Machine-learning estimates, not calculations

Tungsten on the gallium site beside silicon in place of one gallium atom in hexagonal GaN was studied in ML-predicted HSE06 (remark: shallow levels aren't counted), where its ε(+2/+1) above the valence band maximum equals 2.45 eV.
The Se_Si-H_i pair in 3C-SiC was studied in surrogate HSE06 (remark: shallow levels aren't counted), where its ε(+3/+1) − E_V equals 0.64 eV.